# Properties predicted by machine learning for possibly hypothetical materials

ML-r²SCAN predicts that magnesium dissolved at low concentration in Co [Pm-3n] has an enthalpy of solution from the pure element of 0.6 eV.